Neither calculated nor measured, every value below is a machine-learned model's estimate of what the named method would find. Some random noise has been added.

Using surrogate HSE06, we find that the neutral-state binding energy for an extra Fe atom between lattice sites directly beside a single Co atom replacing Ge in Ge is about 1.2 eV.
The pairing energy (isolated neutral defects minus neutral pair, positive if bound) for an extra H atom on the monolayer in the first coordination shell of a single Sc adatom in monolayer MoS2, according to surrogate HSE06, is 2.9 eV.
When the vacancy-centred S2N2V cluster in Si (Fd-3m) (remark: all defects neutral) is treated with surrogate HSE06, the total vacancy-dopant binding energy is 11.2 eV.
In the case of the TiAl3/Si(001) heterointerface hosting a single Se atom replacing Si (remark: an idealized interface), the segregation energy (best interface site versus semiconductor bulk, negative values favour pile-up) from surrogate r2SCAN is about -2.0 eV.
According to surrogate r2SCAN, the separation energy per unit area (after relaxation, impurity kept on the side that minimizes the energy) for Pt(111) on SiO2(101) (α-cristobalite structure) with an amount of S equivalent to 1/3 ML trapped beneath the film (remark: not checked against measurements) equals 0.00 J/m2.
In this work, the pair binding energy (energy of the isolated neutral defects minus that of the neutral pair) for the first-neighbour pair formed by Hf occupying one Ge site and one Nb atom in place of a host Ge atom in Ge at the surrogate HSE06 level is 2.03 eV.
For one Zr atom in an interstitial position added to a dopant-vacancy complex of composition C2V in silicon, surrogate HSE06 gives the capture energy (drop in energy on adding one neutral interstitial to the neutral cluster) as 5.1 eV.
In the surrogate r2SCAN description of a substitutional As atom at the Sb (arsenic type)/Ge(001) interface (remark: an idealized interface), the interfacial dopant segregation energy is about -0.9 eV.
Entry for the Co(0001)/A-type sesquioxide-type La2O3(0001) junction incorporating 3.7 atoms/nm² of C (remark: not checked against measurements): surrogate r2SCAN relaxed adhesion energy (work per area to split the interface, minimized over which surface keeps the impurity) = 1.39 J/m2.
For reference, the surrogate r2SCAN+rVV10 work of separation for the Ru(0001)/GeO2(0001) (quartz structure) interface after the addition of 9.5e14 O atoms per square centimetre (remark: this method failed a lab check: a work of adhesion's change between two substrates) is 0.56 J/m2.
Q: What is the surrogate HSE06 association energy (energy released on pairing, with all species neutral) for Br at a site normally held by O paired with Bi on the O sublattice at nearest-neighbour distance in cuprite Cu2O? A: 1.2 eV.
Evaluating the bulk-to-interface transfer energy (dopant energy at the best interface site minus that in the semiconductor) for substitutional Zn at the ScP/Si(001) interface (remark: an idealized interface) with surrogate r2SCAN gives -2.3 eV.
The short answer is that the surrogate HSE06 pair binding energy for Li at an interstitial site and H substituting for Si on neighbouring sites in silicon (remark: all defects neutral) is about 1.7 eV.
The surrogate HSE06 functional places the neutral-pair binding energy for the first-neighbour pair formed by a single O atom replacing Se and S substituting for Se in bulk 2H-WSe2 at about 0.2 eV.
Within the surrogate HSE06 approximation, the pairing energy (isolated neutral defects minus neutral pair, positive if bound) for the nearest-neighbour configuration of an extra Zn atom between lattice sites and Al substituting for Si in Si2N2O (Cmc21) takes the value 5.80 eV.
The surrogate HSE06 data give the incremental binding energy (separate cluster and interstitial minus the combined complex, all neutral) for a monovacancy with four Te substituted in its first shell in germanium after capturing the O interstitial as 0.2 eV.
